These calculated values have been blurred a little, so none is exact

4H-CSi (P6₃mc), Mg(Si)-Mg(Si) by approximate HSE06 (remark: Mg_Si–Mg_Si can rearrange into a lower defect) -> binding energy Eb (Mg(Si)′ + Mg(Si)× → (Mg(Si)–Mg(Si))′, positive if bound) 0.08 eV
baddeleyite-type HfO₂, La(Hf)-C(O) by approximate HSE06 -> binding energy Eb (C(O)•••• + La(Hf)′ → (C(O)–La(Hf))•••, positive if bound) 1.53 eV
baddeleyite (O₂Zr), Oᵢ-Hᵢ by approximate HSE06 -> E(3-/-) - E_VBM 4.55 eV
ordered ferroelectric Hf₀.₅Zr₀.₅O₂, interstitial manganese diffusion, q=0, unpaired electrons: 1 by approximate r²SCAN (remark: If the spin changes on the way, to 3 unpaired electrons, the barrier in r2SCAN could be as low as 1.76 eV; If the spin changes on the way, to 3 unpaired electrons, the barrier in HSE06 could be as low as 1.50 eV) -> energy barrier for migration along [1 0 0] 2.19 eV
AlN, Hᵢ-Li(Al) by approximate HSE06 -> binding energy Eb (Li(Al)′′ + Hᵢ′ → (Li(Al)–Hᵢ)′′′, positive if bound) -1.19 eV
rutile GeO₂ (P4₂/mnm), Hᵢ-Vac(O) by approximate HSE06 -> binding energy Eb (p-type limit, EF = Ev, positive if bound) -0.73 eV
OZn, Vac(Zn)-Mg(Zn) by approximate HSE06 -> acceptor ionization energy (-/0) 0.81 eV
GaN, Hᵢ-Ge(Ga) by approximate HSE06 -> binding energy Eb (Ge(Ga)• + Hᵢ• → (Ge(Ga)–Hᵢ)••, positive if bound) -0.19 eV
cubic O₃Y₂, Oᵢ-Zr(Y) by approximate HSE06 -> binding energy Eb (Zr(Y)• + Oᵢ′′ → (Zr(Y)–Oᵢ)′, positive if bound) 0.32 eV
2H-MoS2 (P63/mmc), O on S's site next to a vacancy of Mo by approximate HSE06 -> acceptor ionization energy (-/0) 0.52 eV
GaInO₄Zn (P2/m), Vac(Zn)-Li(Zn), ordered alloy phase by approximate HSE06 -> binding energy Eb (Li(Zn)′ + Vac(Zn)′′ → (Li(Zn)–Vac(Zn))′′′, positive if bound) -0.87 eV
AlAs, interstitial helium diffusion, q=0 by approximate r²SCAN -> migration barrier in all three dimensions 0.65 eV
anatase TiO2 (I41/amd), Al on Ti's site next to Mg on Ti's site by approximate HSE06 -> binding energy Eb (n-type limit, EF = Ec, positive if bound) -0.14 eV
A-type La₂O₃, N(O)-Ge(La) by approximate HSE06 (remark: Ge_La–N_O(+5) may not be converged) -> E(3+/5+) - E_VBM 1.83 eV
AsGa, Hᵢ-Si(Ga) by approximate HSE06 -> E(0/2+) - E_VBM 0.68 eV
beta-N₄Si₃ (P6₃/m), Vac(N)-P(Si) by approximate HSE06 (remark: P_Si–v_N can rearrange into a lower defect) -> binding energy Eb (EF = Ev + Eg/2, positive if bound) 2.26 eV